1. CoSi2 (110)/HfH2 (101): ML-r2SCAN+rVV10 contact potential 1.23 eV
2. Sc4Al2O in P21/m: ML-r2SCAN meta-GGA elastic constant (C33) 135 GPa
3. LaNiPd10Pt in P4mm: ML-r2SCAN meta-GGA interband ε2 (0.5 eV) 104
4. cubic PbSe (210) surface in Fm-3m: ML-r2SCAN+rVV10 tensile surface stress averaged over directions 0.15 N/m